Surrogate-model predictions for real and hypothetical materials.

With ML-r2SCAN, we obtain for LaHf2Fe9 (space group R-3m) a ρλ along the most favorable axis of 18 ×10⁻¹⁶ Ω m².

Calculations on Be2VNi3Au5 (space group P63/mmc) with ML-r2SCAN yield a ρλ along the most favorable axis of 14 ×10⁻¹⁶ Ω m².